Surrogate-model predictions

Task: estimate the surrogate HSE06 result for Na in place of one Sn atom next to Si on the Sn site in alpha-SnO [P4/nmm] (remark: shallow levels aren't counted).
Answer: thermodynamic charge transition level (0/-1) from the valence band 0.1 eV

Task: estimate the ML-predicted HSE06 result for a nearest-neighbor pair of a K_i interstitial and Mo replacing a Ga atom in wurtzite GaN [P63mc] (remark: shallow levels aren't counted).
Answer: location of ε(+3/+2) above the valence band edge 1.04 eV